Properties predicted by machine learning for possibly hypothetical materials (not calculations):

ML-r²SCAN predicts that Ca<sub>3</sub>In<sub>2</sub>Sn<sub>3</sub> (Cmcm, no. 63) has a permittivity at 633 nm (ε1) of 3.6.
ML-r²SCAN gives MoRh3Ni2 (P4/mmm) a daylight through a 10 nm film of 10.8 %.
ML-r²SCAN gives VNi<sub>5</sub>Pt<sub>6</sub> (Cmmm, no. 65) an interband ε2 (1.5 eV) of 44.3.
ML-r²SCAN gives Y3Al14Fe2Ir4Au6 (P2/m) a colour CIELAB (L*) of 75.9.
ML-r²SCAN predicts that Ca<sub>15</sub>Hf<sub>28</sub>InPd<sub>7</sub>Pt<sub>21</sub> (P-6m2, no. 187) has an interband ε2 (1 eV) of 34.0.
ML-r²SCAN with HSE06 band edges gives a Br substitutional on O (Br<sub>O</sub>) in K<sub>2</sub>CO<sub>3</sub> (C2/c, no. 15) (remark: further charges may be stable) a transition level below conduction band (+1/0) of 2.94 eV.
ML-r²SCAN predicts that Ga<sub>9</sub>Ag<sub>9</sub>Te<sub>3</sub>Se<sub>7</sub>S<sub>8</sub> (P2/c, no. 13) has an electron polaron mass of 0.188 m_e.
ML-r²SCAN+rVV10 with HSE06 band edges gives Fm-3m MgO(100) on Fm-3m BaF2(111), fit 2 a conduction offset (film less substrate) of 1.28 eV.
ML-r²SCAN+U predicts that LiBiCoF6 (P-31c) (at 300 K) has a lattice thermal conductivity in 100 nm grains of 1.75 W/(m K).
ML-r²SCAN predicts that Ca<sub>5</sub>Ga<sub>2</sub>Al<sub>4</sub> (Cmce, no. 64) has a bulk over shear modulus of 1.59.
ML-r²SCAN predicts that SrRh<sub>2</sub>Al (Pm, no. 6) has a density of 6.51 g/cm³.
ML-r²SCAN predicts that IrPt<sub>2</sub>Au (P4/mmm, no. 123) has a largest atomic moment of 0.55 μB.
ML-r²SCAN gives MgCrO<sub>4</sub> (I4<sub>1</sub>/amd, no. 141) a Debye temperature of the mean phonon frequency of 811 K.
ML-r²SCAN+rVV10 gives Ac2GeICl (P3m1) a hole density of states mass of 5.4 m_e.
ML-r²SCAN predicts that Y<sub>2</sub>MgGeO<sub>6</sub> (R-3, no. 148) has a highest polar longitudinal frequency of 735 cm-1.
ML-r²SCAN predicts that Rb<sub>2</sub>K<sub>5</sub>Au<sub>3</sub>O<sub>2</sub> (I4/mmm, no. 139) has a Debye temperature of the mean phonon frequency of 210 K.
ML-r²SCAN predicts that B<sub>2</sub>HgO<sub>4</sub> (C2/m, no. 12) has a hydrostatic bulk modulus of 83 GPa.
ML-r²SCAN gives YIrGe<sub>3</sub> (P2/m, no. 10) a permittivity at 633 nm (ε2) of 15.8.
ML-r²SCAN predicts that Ca<sub>4</sub>SrBi<sub>3</sub>O<sub>12</sub> (C2/m, no. 12) has a states at Fermi level with spin-orbit coupling of 0.099 per eV per atom.
ML-r²SCAN gives BaNi<sub>2</sub>Ir (R3m, no. 160) a spin polarisation of current of 38 %.
ML-r²SCAN gives Li2MgGeTe4 (I-4) a cohesive energy of 2.95 eV/atom.
ML-r²SCAN gives Sc<sub>5</sub>Cr<sub>5</sub>InSi<sub>3</sub> (Cmmm, no. 65) a highest plasma frequency of 2.78 eV.
ML-r²SCAN gives Sc<sub>4</sub>SbRuRh<sub>2</sub> (P4mm, no. 99) a reflectance (dip in reflectance) of 38.8 %.
ML-r²SCAN gives La<sub>2</sub>PtO<sub>4</sub> (P4/ncc, no. 130) an electron mass (in the ab plane) of 0.95 m_e.